Estimated by a model fitted to DFT

Pt(001)/YOF(0001) by ML-r2SCAN+rVV10 (remark: this method failed a lab check: a work of adhesion's change between two substrates) → work of separation 0.5 J/m²
Rb2P3(111) (Fmmm) with a TiCoSb(100) (F-43m) overlayer by ML-r2SCAN+rVV10 → work of separation 1.1 J/m²
BaF2(111) (Fm-3m) with a Sb(01-15) (R-3m) overlayer by ML-r2SCAN+rVV10 (remark: this method failed a lab check: work of separation) → work of separation 0.2 J/m²
Pm-3m HfIr3(110) on P-3m1 La2O2S(01-11) by ML-r2SCAN+rVV10 (remark: this method failed a lab check: work of separation) → work of separation 1.9 J/m²
Fm-3m LaMg3(110) on Pm-3m SmRh(100) by ML-r2SCAN+rVV10 → work of separation 3 J/m²
In(101) on Si-ended W5Si3(110) (W5Si3 structure) by ML-r2SCAN+rVV10 (remark: this method has passed no lab check, and failed one on pairs that react) → work of separation 1.5 J/m²
P63/mmc BaAgSb(0001) on R-3 ZnSnF6(01-12) by ML-r2SCAN+rVV10 → work of separation 0.8 J/m²
Os(0001)/CaO(110) by ML-r2SCAN+rVV10 (remark: this method failed a lab check: a work of adhesion's change between two substrates) → work of separation 1.5 J/m²
BaSiO3(001) (P212121) with a SrSe(100) (Fm-3m) overlayer by ML-r2SCAN+rVV10 → work of separation 0.8 J/m²
Si3Ge(112) (P-4m2) [diamond structure (110)] with a Ba2MgWO6(110) (Fm-3m) overlayer by ML-r2SCAN+rVV10 → work of separation 1.7 J/m²
P-3m1 Sc2C(01-11) on Fm-3m TaC(100) by ML-r2SCAN+rVV10 → work of separation 3.4 J/m²
P-62m TaN(11-20) on F-43m NbFeSb(110) by ML-r2SCAN+rVV10 (remark: this method failed a lab check: work of separation) → work of separation 2.3 J/m²
Pb(111)/KCl(001) by ML-r2SCAN+rVV10 (remark: this method failed a lab check: a work of adhesion's change between two substrates) → work of separation 0.2 J/m²
P6/mmm HfB2(11-20) on Pnma ScAlO3(001) by ML-r2SCAN+rVV10 (remark: this method failed a lab check: work of separation) → work of separation 2.9 J/m²
P4/nmm BiOBr(001) on Fm-3m CaF2(110) by ML-r2SCAN+rVV10 → work of separation 0.2 J/m²
Pnma Ni2Ge(100) on Pm-3m PrCd(110) by ML-r2SCAN+rVV10 → work of separation 2.7 J/m²
Pa-3 PdSb2(111) on F-43m CdTe(111)B by ML-r2SCAN+rVV10 (remark: this method failed a lab check: work of separation) → work of separation 1.4 J/m²
Mg3Nb6O11(10-10) (P-3m1) with a CuPN2(110) (I-42d) overlayer by ML-r2SCAN+rVV10 → work of separation 2.8 J/m²
Pm-3m YAg(100) on I4/mmm Ba2SnO4(001) by ML-r2SCAN+rVV10 (remark: this method failed a lab check: work of separation) → work of separation 1.5 J/m²
Y(0001)/corundum-structured Ga2O3(0001) by ML-r2SCAN+rVV10 (remark: this method failed a lab check: a work of adhesion's change between two substrates) → work of separation 3 J/m²
Ag(110) (Fm-3m) with an Y2C3(110) (I-43d) overlayer by ML-r2SCAN+rVV10 → work of separation 2 J/m²
HfSe3(10-1) (P21/m) with a Cu2HgGeS4(110) (I-42m) overlayer by ML-r2SCAN+rVV10 → work of separation 0.4 J/m²
SnNb2O6(11-1) (C2/c) with a VTc(110) (Pm-3m) overlayer by ML-r2SCAN+rVV10 (remark: this method failed a lab check: work of separation) → work of separation 1.7 J/m²
KTbS2(10-11) (R-3m) with a ZrTe(10-10) (P-6m2) overlayer by ML-r2SCAN+rVV10 (remark: this method failed a lab check: work of separation) → work of separation 0.2 J/m²
CdSe(111)A (F-43m) with an AlSb(111)A (F-43m) overlayer by ML-r2SCAN+rVV10 → work of separation 1 J/m²
PtGe2(010) (Pnnm) with a Cd(10-11) (P63/mmc) overlayer by ML-r2SCAN+rVV10 → work of separation 1.7 J/m²
I4/mmm La2BiO2(101) on P42/mnm SnO2(100) by ML-r2SCAN+rVV10 (remark: this method failed a lab check: work of separation) → work of separation 1.5 J/m²
Rh2O3(100) (Pbcn) with a MoC(11-20) (P-6m2) overlayer by ML-r2SCAN+rVV10 (remark: this method failed a lab check: work of separation) → work of separation 3.8 J/m²
YGa2(0001) (P6/mmm) with a Rh(111) (Fm-3m) overlayer by ML-r2SCAN+rVV10 → work of separation 4 J/m²
FeS2(100) (Pa-3) with a Be(0001) (P63/mmc) overlayer by ML-r2SCAN+rVV10 (remark: this method failed a lab check: work of separation) → work of separation 1.3 J/m²
LaCuOS(102) (P4/nmm) with a Na2Se(111) (Fm-3m) overlayer by ML-r2SCAN+rVV10 → work of separation 0.4 J/m²
LiAlGe(110) (F-43m) with an Ag(110) (Fm-3m) overlayer by ML-r2SCAN+rVV10 (remark: this method failed a lab check: work of separation) → work of separation 1.6 J/m²